At the ML-r2SCAN+rVV10 level, the (111) surface of Th3HC (space group Pm-3m) shows a work function of 3.30 eV.
At the ML-r2SCAN level, GaAl2(VO4)3 (space group C2) shows a static permittivity of 5.93.